Estimated by a model fitted to DFT

Q: What does estimated r2SCAN+rVV10 give for cubic LaRh2 (110) on a fcc Cu (110) substrate?
A: The work of separation is 3.24 J/m².

Task: estimate the estimated r2SCAN+rVV10 result for P63/mmc Co(10-11) on P3121 Te(10-10) (remark: this method failed a lab check: work of separation).
Answer: work of separation 2.04 J/m²

Task: estimate the estimated r2SCAN+rVV10 result for the CuZn (110)/rock salt-type CaO (110) interface (remark: this method failed a lab check: a work of adhesion's change between two substrates).
Answer: work of separation 1.41 J/m²

Q: What does estimated r2SCAN+rVV10 give for monoclinic MoO2 (100) on a hexagonal K3P (10-10) substrate (remark: this method failed a lab check: work of separation)?
A: The work of separation is 0.76 J/m².

Task: estimate the estimated r2SCAN+rVV10 result for the Ta (110)/Si-terminated 312 MAX-type Ti3SiC2 (0001) interface (remark: this method has passed no lab check, and failed one on pairs that react).
Answer: work of separation 4.98 J/m²

Q: What does estimated r2SCAN+rVV10 give for trigonal TiTe2 (0001) on a cubic Pd3Sn (111) substrate?
A: The work of separation is 1.09 J/m².

Q: What does estimated r2SCAN+rVV10 give for Ce(001) on Al-ended Ti2AlC(0001) (211 MAX structure) (remark: this method has passed no lab check, and failed one on pairs that react)?
A: The work of separation is 2.43 J/m².

Q: What does estimated r2SCAN+rVV10 give for Fm-3m NdSb(100) on Pm-3m ZrIr3(100)?
A: The work of separation is 3.14 J/m².

Q: What does estimated r2SCAN+rVV10 give for tetragonal BaTiO3 (110) on an orthorhombic InS (101) substrate?
A: The work of separation is 0.67 J/m².

Q: What does estimated r2SCAN+rVV10 give for cubic ZnSe (110) on a cubic RuSi (110) substrate?
A: The work of separation is 1.16 J/m².

Q: What does estimated r2SCAN+rVV10 give for Cmcm ScGe(111) on P63/mmc Tc(10-11)?
A: The work of separation is 4.16 J/m².

Q: What does estimated r2SCAN+rVV10 give for tetragonal WSi2 (101) on a rhombohedral MoB2 (10-14) substrate?
A: The work of separation is 3.27 J/m².